Machine-learning estimates for real and hypothetical materials (not first-principles results).

ML-PBEsol + SOC predicts that ScIn4Sn in F-43m has an intrinsic resistivity at 300 K of 37.4 uOhm cm.

ML-GGA-PBEsol predicts that CuPt in P4/mmm has an intrinsic resistivity at 300 K of 3.94 uOhm cm.